Estimated by a model fitted to DFT

crystal; theory; remark; W_sep [J/m^2]
Pt(001)/baddeleyite-structured HfO₂(001) interface; estimated r2SCAN+rVV10; this method failed a lab check: a work of adhesion's change between two substrates; 1.5